Formula & Symmetry & Case & Theory & Remark & Result \\
\hline
Sr3(PO4)2 & R-3m & interstitial O & ML-HSE06 & further charges may be stable & charge-state transition level (0/-1) referenced to the VBM 3.46 eV \\
Li$_{2}$LaAl & Pmmn & - & ML-r2SCAN & - & rigidity modulus 21.3 GPa \\
Mg$_{7}$Ga$_{3}$ & P6$_{3}$mc & - & ML-PBEsol & - & ΔE$_{f}$ -0.09 eV atom⁻¹ \\
VSn$_{2}$/diamond(111) interface & - & - & ML-r2SCAN with HSE06 band edges & this method failed a lab check & Φ$_{Bn}$ 3.99 eV \\
Mo(110) on Si3N4(10−10) (α-silicon nitride structure) & - & - & ML-r2SCAN+rVV10 & this method failed a lab check & ideal work of separation (W$_{sep}$) 3.30 J/m² \\
Ag$_{3}$Au$_{2}$In & C2/m & - & ML-r2SCAN & - & electron-phonon resistivity at 300 K 6.5 μΩ cm \\
amorphous Si69Al25La6 oxynitride with 35% N & - & - & ML-HSE06 & a learned potential made the glass & predicted energy gap including band tails 4.47 eV \\
Cu$_{3}$HgTe$_{4}$(011) surface & Cccm & - & ML-r2SCAN+rVV10 & - & surface energy 0.38 J/m² \\
antiperovskite Na$_{3}$OI & - & - & ML-r2SCAN, quasi-harmonic to first order & - & α$_{V}$/3 at 300 K (r2SCAN) 28.9 ×10⁻⁶ K⁻¹ \\
Co(0001) on YVO4(100) (zircon structure) & - & - & ML-r2SCAN+rVV10 with HSE06 band edges & - & Φ$_{Bn}$ 0.44 eV \\
Ba/CdTe(001) interface & - & - & ML-r2SCAN & - & energy per unit interface area -3.89 J/m² \\
LaCu2 on GaN(0001) & - & - & ML-r2SCAN with HSE06 band edges & this method failed a lab check & Φ$_{Bn}$ 0.73 eV \\